formula; method; result
Li₂AgSb(110) (F4̄3m)/SiGe(110) (F4̄3m) interface, coincidence cell 2; ML-r2SCAN+rVV10 with HSE06 band edges; valence band offset E_v(Li₂AgSb) − E_v(SiGe) 0.50 eV
SnO(001) (P4/nmm)/CdCl₂(0001) (R3̄m) interface; ML-r2SCAN+rVV10 with HSE06 band edges; valence band offset E_v(SnO) − E_v(CdCl₂) 4.41 eV
InGaSb₂(100) (P4̄m2) [zincblende (110)]/6H SiC(101̄0) interface; ML-r2SCAN+rVV10 with HSE06 band edges; valence band offset E_v(InGaSb₂) − E_v(SiC) 1.37 eV
NaYS₂(101̄1) (R3̄m)/SrV₂O₆(101) (Pnma) interface; ML-r2SCAN+rVV10 with HSE06 band edges; valence band offset E_v(NaYS₂) − E_v(SrV₂O₆) 2.26 eV
P2/c NiWO4(010) on P212121 BaGeO3(001); ML-r2SCAN+rVV10 with HSE06 band edges; valence band offset E_v(NiWO₄) − E_v(BaGeO₃) 0.72 eV
F-43m CuBr(110) on Fd-3m Ge(100), fit 2; ML-r2SCAN+rVV10 with HSE06 band edges; valence band offset E_v(CuBr) − E_v(Ge) -1.05 eV
C2/m As2Te3(001) on P-4m2 Si3Ge(112) [diamond structure (110)]; ML-r2SCAN+rVV10 with HSE06 band edges; valence band offset E_v(As₂Te₃) − E_v(Si₃Ge) 0.05 eV
SiS₂(100) (Ibam)/BaSrTi₂O₆(110) (I4mm) [perovskite (100)] interface, coincidence cell 2; ML-r2SCAN+rVV10 with HSE06 band edges; valence band offset E_v(SiS₂) − E_v(BaSrTi₂O₆) -0.42 eV